| crystal | symmetry | functional | result |
|---|---|---|---|
| YCu₄In₆ | I-42m | ML-r²SCAN | solar absorptance α_s (opaque) 31.0 % |
| Mg3Zr | Pm-3m | ML-r²SCAN | optical reflectivity R at 450 nm 50.6 % |
| Mg₂Pt₃Ag₃ | Imma | ML-r²SCAN | elastic constant C11 195 GPa |
| TlLi₂SbBr₆ | R-3 | ML-r²SCAN+rVV10 shifted to the HSE06 gap | Δn at 589 nm 0.032 |